Rough figures, taken from calculations and perturbed at random

1. 4H-SiC, F-on-C substitution with the Ge_Si substitutional defect as its nearest neighbour: approximate HSE06 complex binding energy with E_F at the valence band's top -0.09 eV
2. cubic BAs, nearest-neighbor pair of carbon replacing an arsenic atom and carbon in place of one arsenic atom: approximate HSE06 binding energy associated with C_As(-1) + C_As(-1) → C_As–C_As(-2) -0.94 eV
3. wurtzite ZnO, nearest-neighbour configuration of one Cl atom in place of a host O atom and Si at a site normally held by Zn: approximate HSE06 charge-neutral pair binding energy -0.88 eV
4. monoclinic HfO2 (P21/c), S occupying one O site paired with Si on the Hf sublattice at nearest-neighbour distance: approximate HSE06 (remark: a level of S_O–Si_Hf may be missing) binding energy of the neutral pair 1.97 eV
5. HfZrO4 (Pc), single F atom replacing O next to the Ta_Hf substitutional defect, an ordered alloy: approximate HSE06 reaction energy gain for F_O(+1) + Ta_Hf(0) → F_O–Ta_Hf(+1) -0.35 eV
6. zinc-blende SiGe, vacancy on the Ge sublattice in the first coordination shell of a vacant Si site, an ordered alloy: approximate HSE06 (remark: v_Ge–v_Si(0) can rearrange into a lower defect; v_Ge–v_Si can rearrange into a lower defect; v_Ge(0) can rearrange into a lower defect) binding energy, neutral complex from neutral partners 2.15 eV
7. rhombohedral LaAlO3, Mg in place of one Al atom next to a vacant Al site: approximate HSE06 (remark: the host may rearrange around Mg_Al–v_Al(+2); the host may rearrange around v_Al(+2); a lower state of v_Al(+2) may be missing) equilibrium binding energy at the valence band's top 0.38 eV
8. 2H-WSe2 (P63/mmc), O_Se-P_Se complex: approximate HSE06 binding energy (positive if they attract) (O_Se(0) + P_Se(0) → O_Se–P_Se(0)) 0.09 eV
9. zinc-blende GaAs, Sn on Ga's site next to a vacancy of As: approximate HSE06 (remark: Sn_Ga–v_As can rearrange into a lower defect; v_As can rearrange into a lower defect) energy lowering upon pairing, Sn_Ga(+1) + v_As(+1) → Sn_Ga–v_As(+2) 0.81 eV
10. monoclinic ZrO2, Ta on Zr's site next to a vacancy of Zr: approximate HSE06 (remark: the host may rearrange around Ta_Zr–v_Zr(0); the host may rearrange around v_Zr(0); v_Zr can rearrange into a lower defect) binding energy for all-neutral constituents 2.71 eV
11. bixbyite In2O3 (Ia-3), N on O's site next to interstitial F: approximate HSE06 (remark: N_O–F_i(0) can rearrange into a lower defect; the host may rearrange around N_O–F_i(0); N_O–F_i can rearrange into a lower defect; F_i can rearrange into a lower defect) binding energy for all-neutral constituents 1.2 eV
12. α-Al2O3, first-neighbour pair formed by the V_O defect and substitutional La on the Al site: approximate HSE06 binding energy of the complex formed via La_Al(0) + v_O(+1) → La_Al–v_O(+1) 1.93 eV
13. diamond, complex of N on the C site and substitutional S on the C sublattice: approximate HSE06 association energy for N_C(+1) + S_C(+1) → N_C–S_C(+2) 0.3 eV
14. hexagonal La2O3 (P-3m1), N on the O sublattice adjacent to the V_O defect: approximate HSE06 (remark: the host may rearrange around N_O–v_O(+8); N_O–v_O(+8) may not be converged; N_O(+6) may not be converged; a level of N_O–v_O may be missing) binding energy of the complex formed via N_O(+6) + v_O(+2) → N_O–v_O(+8) -0.22 eV
15. bulk 2H-MoS2, Re at a site normally held by Mo adjacent to Se at a site normally held by S: approximate HSE06 (remark: the donor level of Re_Mo is probably too deep) fixed-charge binding energy (q = +1) -0.01 eV
16. rock-salt MgO, O vacancy adjacent to N on the O sublattice: approximate HSE06 binding energy (positive if they attract) (N_O(-1) + v_O(0) → N_O–v_O(-1)) -0.28 eV
17. ZB InP, first-neighbour pair formed by S occupying one P site and the O_P substitutional defect: approximate HSE06 binding energy for E_F pinned at mid-gap -0.53 eV
18. low quartz (SiO2), Al on Si's site next to S on O's site: approximate HSE06 pair binding energy for a Fermi level at the conduction band's bottom 0.32 eV
19. w-AlN, complex of substitutional Hf on the Al sublattice and interstitial N: approximate HSE06 binding energy of the complex formed via Hf_Al(+1) + N_i(+1) → Hf_Al–N_i(+2) -0.74 eV
20. zinc-blende GaP, S on the P sublattice in the first coordination shell of Te at a site normally held by P: approximate HSE06 (remark: the host may rearrange around S_P–Te_P(0)) energy released by the reaction S_P(+1) + Te_P(+1) + 2 e⁻ → S_P–Te_P(0) 0.83 eV
21. InGaZnO4 (P2/m), Ga_Zn-Ga_Zn complex, an ordered alloy: approximate HSE06 energy gain upon Ga_Zn(+1) + Ga_Zn(+1) → Ga_Zn–Ga_Zn(+2) -0.35 eV
22. h-BN, 1NN complex of C on the B sublattice with the V_B defect: approximate HSE06 (remark: v_B can rearrange into a lower defect) complex binding energy, C_B(+1) + v_B(-1) → C_B–v_B(0) 1.1 eV
23. germanium, vacancy of Ge next to interstitial O: approximate HSE06 binding energy of the neutral pair 1.7 eV
24. beta-Si3N4, first-neighbour pair formed by a single O atom replacing N and a single O interstitial: approximate HSE06 (remark: the host may rearrange around O_N(-3); some electrons of O_N(-3) may be the host's own; the host may rearrange around O_i(-2)) binding energy (positive if they attract) (Fermi level at the conduction band's bottom) -1 eV
25. wurtzite GaN (P63mc), As at a N site paired with Si at a Ga site: approximate HSE06 binding energy associated with As_N(0) + Si_Ga(+1) → As_N–Si_Ga(+1) 0 eV
26. C-type Y2O3, nearest-neighbor pair of a missing O atom and Ca on the Y site: approximate HSE06 binding energy (positive if they attract) (Ca_Y(-1) + v_O(+1) → Ca_Y–v_O(0)) 0.52 eV
27. HfSiO4 (I41/amd), one P atom in place of a host Si atom next to Ti at a site normally held by Hf: approximate HSE06 binding energy (positive if they attract) (between neutral defects) 4.09 eV
28. cassiterite (SnO2), Ga occupying one Sn site adjacent to Nb substituting for Sn: approximate HSE06 energy released by the reaction Ga_Sn(-1) + Nb_Sn(+1) → Ga_Sn–Nb_Sn(0) 0.82 eV
29. monoclinic Ga2O3, N in place of one O atom paired with Si substituting for Ga: approximate HSE06 (remark: N_O–Si_Ga(+5) is lower with its parts further apart; N_O–Si_Ga(+5) has rearranged away from the named sites; the host may rearrange around N_O–Si_Ga(+5); N_O–Si_Ga(+5) may not be converged) binding energy associated with N_O(+4) + Si_Ga(+1) → N_O–Si_Ga(+5) -1.48 eV